ML-r2SCAN+rVV10 and PBEsol+U predicts that MnMgBaTe3 (Cmcm) has a lattice contribution to the permittivity ε_latt of 8.2.
ML-r2SCAN predicts that Ca3TeO6 (P21/c) has a lattice contribution to the permittivity ε_latt of 10.3.
ML-r2SCAN+U+rVV10 and HSE06 predicts that TcBr3 (P63/mcm) has a lattice contribution to the permittivity ε_latt of 0.83.
ML-r2SCAN+U and HSE06 gives IrCoLaO6 (P312) a lattice contribution to the permittivity ε_latt of 13.2.
ML-PBEsol+U gives Ca2MgO4 (I41/a) a lattice contribution to the permittivity ε_latt of 8.5.
ML-r2SCAN predicts that Zn9Ba7TeS7O12 (Cm) has a lattice contribution to the permittivity ε_latt of 9.2.
ML-r2SCAN predicts that Pt4Mg4TmY7O24 (R-3) has a lattice contribution to the permittivity ε_latt of 12.8.
ML-r2SCAN gives Ca2TiB2O7 (P-421m) a lattice contribution to the permittivity ε_latt of 8.1.
ML-r2SCAN and r2SCAN+rVV10 gives KGaS2 (I4/mcm) a lattice contribution to the permittivity ε_latt of 3.66.
ML-r2SCAN+U and HSE06 gives Li2FeF4 (I4/mmm) a lattice contribution to the permittivity ε_latt of 8.0.
ML-r2SCAN and r2SCAN+rVV10 gives CdAlSbS (R3m) a lattice contribution to the permittivity ε_latt of 2.77.
ML-PBEsol+U gives CaY2O4 (Cmcm) a lattice contribution to the permittivity ε_latt of 18.9.
ML-r2SCAN gives Pd2Tl4MgF14 (P21/c) a lattice contribution to the permittivity ε_latt of 9.1.
ML-r2SCAN gives SnIrO4 (Cmmm) a lattice contribution to the permittivity ε_latt of 6.7.
ML-r2SCAN+U and HSE06 gives Cu8Fe2O5(AsO4)4 (C2) a lattice contribution to the permittivity ε_latt of 6.8.
ML-r2SCAN+rVV10 and HSE06 predicts that C4H10Cl2FeP2 (P2/c) has a lattice contribution to the permittivity ε_latt of 1.33.